Rough figures, taken from calculations and perturbed at random

Q: What does approximate HSE give for W on Hf's site next to a vacancy of Hf in monoclinic HfO2 (space group P21/c) (remark: W_Hf–v_Hf can rearrange into a lower defect)?
A: The transition level below conduction band (-2/-3) is 2.32 eV.

Task: estimate the approximate HSE result for In on Ga's site next to a vacancy of Ga in wurtzite GaN (space group P63mc) (remark: In_Ga–v_Ga can rearrange into a lower defect).
Answer: binding energy (positive if they attract) (In_Ga(0) + v_Ga(-2) → In_Ga–v_Ga(-2)) 0.13 eV

Q: What does approximate HSE give for Al on Hf's site next to Sc on Hf's site in HfZrO4 (space group Pc) (an ordered alloy)?
A: The binding energy (positive if they attract) (Al_Hf(-1) + Sc_Hf(-1) → Al_Hf–Sc_Hf(-2)) is -0.25 eV.

Q: What does approximate HSE give for a Sc$_{\mathrm{Al}}$-Zr$_{\mathrm{Al}}$ pair in 2H-aluminium nitride?
A: The binding energy (positive if they attract) (between neutral defects) is 0.37 eV.

Task: estimate the approximate HSE result for a P$_{\mathrm{C}}$-P$_{\mathrm{Si}}$ pair in 4H-carborundum (space group P6$_3$mc).
Answer: binding energy (positive if they attract) (between neutral defects) 1.1 eV

Task: estimate the approximate HSE result for S on Si's site next to Sn on Si's site in diamond cubic Si (space group Fd-3m).
Answer: binding energy (positive if they attract) (Fermi level at the conduction band's bottom) 0.51 eV

Task: estimate the approximate r²SCAN result for Ni$_{\mathrm{i}}$ diffusion in β-gallium sesquioxide (space group C2/m) (singly positive, unpaired electrons: 1).
Answer: migration barrier (along [0 1 0]) 0.4 eV

Q: What does approximate HSE give for a F$_{\mathrm{O}}$-Zr$_{\mathrm{Si}}$ pair in α-quartz silicon(IV) oxide (space group P3$_2$21)?
A: The binding energy (positive if they attract) (F_O(-1) + Zr_Si(0) → F_O–Zr_Si(-1)) is 0.7 eV.